Crystal, Symmetry, System, Functional, Remark, Result
C6H9BrINO, P21/c, -, ML-r2SCAN+rVV10, -, mean electron mass 5.3 m_e
"a-TiO2–HfO2–SiO2 (66 mol% TiO2, 22 mol% HfO2, 12 mol% SiO2)", -, -, ML-r2SCAN+rVV10, a learned potential made the glass, density 5.00 g/cm³
rhombohedral K4Sr12Ta3IrO24, "R-3c, #167", -, ML-HSE, -, estimated band gap 1.99 eV
ZnMgTe2, Aea2, -, ML-r2SCAN and r2SCAN+rVV10, -, electronic permittivity 6.15
hexagonal SrCN2 (strontium carbodiimide), "P63/mmc, #194", "vacant N site, under the most favorable growth conditions for the defect", ML-r2SCAN with HSE06 band edges, further charges may be stable, formation energy with Fermi level in mid gap 0.30 eV
rhombohedral bismuth (01-12) grown on cubic cadmium fluoride (110), -, -, ML-r2SCAN+rVV10, this method failed a lab check, work of separation 0.53 J/m²
orthorhombic Mo7Nb9O32, "Fmm2, #42", -, ML-r²SCAN, -, bulk modulus 211 GPa
cubic Zr12Ta8Si5Ir5, "P-43m, #215", -, ML-r²SCAN, -, bulk modulus 178 GPa
"cubic sodium chloride (100) on top of cubic silicon (111), fit 2", -, -, ML-r2SCAN+rVV10 with HSE06 band edges, -, valence offset (film less substrate) -4.05 eV
SrSc2Sb2O7, R32, -, ML-r²SCAN, -, hole mass 2.07 m_e
Pb(001) on ZnWO4(010) (wolframite structure), -, -, ML-r2SCAN+rVV10 with HSE06 band edges, -, electron barrier 0.48 eV
amorphous Te70Fe23Ti7 oxide, -, -, ML-r2SCAN+rVV10, a learned potential made the glass, formation energy -1.42 eV/atom
"CaZr0.25Ti0.75O3–lead hafnate heterointerface, coherently strained to (001)-oriented Ba0.5Pb0.5Hf0.25Sn0.75O3", -, -, an ML model of a dielectric-dependent hybrid+SOC, this method failed a lab check, hole barrier from the first layer into the second -0.73 eV
"β-Al0.5In0.25Ga1.25O3–β-AlGaO3 heterointerface, coherently strained to (−201)-oriented β-Al1.25Ga0.75O3", -, -, an ML model of a dielectric-dependent hybrid+SOC, this method failed a lab check, hole barrier from the first layer into the second 0.43 eV
"a-SnO2–ZrO2–In2O3 (83.8 mol% SnO2, 11.5 mol% ZrO2, 4.7 mol% In2O3)", -, -, ML-r²SCAN, a learned potential made the glass, static dielectric constant 15.4
"a-Ta25Pb22N18H35 (at.%, mass density 2.413 g cm⁻³)", -, -, ML-r²SCAN, a learned potential made the glass, static dielectric constant 19.3